# Learned estimates of DFT results for real and hypothetical materials

Crystal	Symmetry	System	Functional	Energy to exchange two nearby atoms [eV]
Pb6Sb6S17	P21212	S and Sb on each other's sites, charge: 0	ML-DFT-r2SCAN	1.96
Yb3MgRh2 intermetallic	P4/mmm, tetragonal	magnesium–ytterbium anti-site defect pair, charge: 0	ML-DFT-r2SCAN	0.83
titanium gold arsenide (Ti2Au5As2)	Pmc21, orthorhombic	gold–titanium anti-site defect pair, charge: 0	ML-DFT-r2SCAN	1.05
scandium tungsten sulfide (Sc2W3S12)	Pbcn, orthorhombic	scandium–tungsten anti-site defect pair, charge: 0	ML-DFT-r2SCAN	2.99
titanium iron antimonide (Ti10FeSb5)	I422, tetragonal	titanium–antimony anti-site defect pair, charge: 0	ML-DFT-r2SCAN	1.88
AgAlTe2	I-42d	Ag and Al on each other's sites, charge: 0	ML-r2SCAN+rVV10	1.43
SrLa8Ir4 intermetallic	C2/m, monoclinic	strontium–iridium anti-site defect pair, charge: 0	ML-DFT-r2SCAN	2.70
Ni2VGa	Cmmm	Ga and V on each other's sites, charge: 0	ML-DFT-r2SCAN	0.56
lanthanum gallium nitride (LaGa3N4)	Cm, monoclinic	gallium–lanthanum anti-site defect pair, charge: 0	ML-DFT-r2SCAN	-0.60
palladium sulfide (Pd7S4)	P21212, orthorhombic	palladium–sulfur anti-site defect pair, charge: 0	ML-DFT-r2SCAN	2.24
CaZn3O4	Pmn21	Ca and Zn on each other's sites, charge: 0	ML-DFT-r2SCAN	0.23
TiVZn4 intermetallic	P4/mmm, tetragonal	vanadium–titanium anti-site defect pair, charge: 0	ML-DFT-r2SCAN	0.12